Surrogate-model predictions

Calculations on interstitial manganese diffusion in ordered ferroelectric Hf0.5Zr0.5O2 (charge state +4) with ML-predicted r2SCAN meta-GGA yield a migration barrier of 2.37 eV.